# Approximate values from a learned model (not calculations)

Q: What does ML-PBEsol with spin–orbit coupling give for CuCo3Ga2Ti4 (space group F-43m, #216)?
A: The electron-phonon resistivity at 300 K is 102 μΩ-cm.

Task: estimate the ML-r2SCAN result for ScHf4Ru5 (space group P4/mmm).
Answer: electron-phonon resistivity at 300 K 4.9 μΩ-cm

Task: estimate the ML-r2SCAN result for ZnCu3Mg2 (space group R-3m, #166).
Answer: electron-phonon resistivity at 300 K 5.4 μΩ-cm

Task: estimate the ML-r2SCAN result for SnPtPd3 (space group Pnma, #62).
Answer: electron-phonon resistivity at 300 K 18.8 μΩ-cm

Task: estimate the ML-r2SCAN result for Rh3Ti2Ge (space group P-3m1, #164).
Answer: electron-phonon resistivity at 300 K 189 μΩ-cm

Task: estimate the ML-r2SCAN result for Nb7Ge4C4 (space group Immm, #71).
Answer: electron-phonon resistivity at 300 K 49 μΩ-cm

Q: What does ML-r2SCAN give for CaHo7Ge8Ru8 (space group Pc)?
A: The electron-phonon resistivity at 300 K is 103 μΩ-cm.

Task: estimate the ML-r2SCAN result for Ti5Al3 (space group Cmmm).
Answer: electron-phonon resistivity at 300 K 70 μΩ-cm

Task: estimate the ML-r2SCAN result for LuSiIr2O3 (space group Imm2).
Answer: electron-phonon resistivity at 300 K 29.0 μΩ-cm

Q: What does ML-PBEsol give for VAl3Ta4HfC3 (space group I4/mmm, #139)?
A: The electron-phonon resistivity at 300 K is 27.7 μΩ-cm.

Q: What does ML-PBEsol with spin–orbit coupling give for V6CoSnP2 (space group Pm-3)?
A: The electron-phonon resistivity at 300 K is 123 μΩ-cm.

Q: What does ML-r2SCAN give for TiSi (space group Cmcm, #63)?
A: The electron-phonon resistivity at 300 K is 17.9 μΩ-cm.

Task: estimate the ML-r2SCAN result for GaTi4N (space group Imma, #74).
Answer: electron-phonon resistivity at 300 K 58 μΩ-cm

Q: What does ML-r2SCAN give for NaCa4Cd3 (space group P4/mmm)?
A: The electron-phonon resistivity at 300 K is 17.8 μΩ-cm.

Q: What does ML-PBEsol with spin–orbit coupling give for Cu3SbPd4 (space group I-42m, #121)?
A: The electron-phonon resistivity at 300 K is 9.2 μΩ-cm.

Q: What does ML-PBEsol give for GdNiGe2 (space group Cmcm)?
A: The electron-phonon resistivity at 300 K is 28.1 μΩ-cm.

Q: What does ML-PBEsol give for MnRhAs (space group P-62m)?
A: The electron-phonon resistivity at 300 K is 93 μΩ-cm.

Q: What does ML-r2SCAN give for Ti4BSr2 (space group Cmcm, #63)?
A: The electron-phonon resistivity at 300 K is 103 μΩ-cm.

Q: What does ML-PBEsol give for Ca2La3Mg4In8Ru2 (space group Immm)?
A: The electron-phonon resistivity at 300 K is 74 μΩ-cm.

Q: What does ML-r2SCAN give for Zr2O (space group P4_2/mnm, #136)?
A: The electron-phonon resistivity at 300 K is 32.0 μΩ-cm.

Task: estimate the ML-r2SCAN result for RuCoZr2 (space group P4/mmm, #123).
Answer: electron-phonon resistivity at 300 K 13.7 μΩ-cm

Q: What does ML-r2SCAN give for Ba2La3Se6 (space group C2/m)?
A: The electron-phonon resistivity at 300 K is 66 μΩ-cm.

Task: estimate the ML-r2SCAN result for CuMgTe (space group Fmmm, #69).
Answer: electron-phonon resistivity at 300 K 40.7 μΩ-cm

Task: estimate the ML-r2SCAN result for Au6Sr2Ge3 (space group R-3c, #167).
Answer: electron-phonon resistivity at 300 K 97 μΩ-cm

Q: What does ML-r2SCAN give for Al2Ti8Hf2B8C (space group Cmmm, #65)?
A: The electron-phonon resistivity at 300 K is 33.4 μΩ-cm.

Task: estimate the ML-r2SCAN result for Zn3Pt2Hf (space group P6/mmm, #191).
Answer: electron-phonon resistivity at 300 K 24.4 μΩ-cm

Task: estimate the ML-r2SCAN result for LiPd3Se4 (space group Cmmm).
Answer: electron-phonon resistivity at 300 K 71 μΩ-cm

Q: What does ML-r2SCAN give for Ga12PtLa4 (space group Im-3m, #229)?
A: The electron-phonon resistivity at 300 K is 38.7 μΩ-cm.

Task: estimate the ML-PBEsol result for Rh2CrIr5B6 (space group Amm2, #38).
Answer: electron-phonon resistivity at 300 K 26.3 μΩ-cm

Task: estimate the ML-PBEsol result for Al4RuMo2B2 (space group Cmmm, #65).
Answer: electron-phonon resistivity at 300 K 30.6 μΩ-cm

Task: estimate the ML-r2SCAN result for RhCu4LaCa (space group Pnma, #62).
Answer: electron-phonon resistivity at 300 K 31.1 μΩ-cm

Task: estimate the ML-r2SCAN result for Ti4GeC3 (space group P6_3/mmc, #194).
Answer: electron-phonon resistivity at 300 K 19.5 μΩ-cm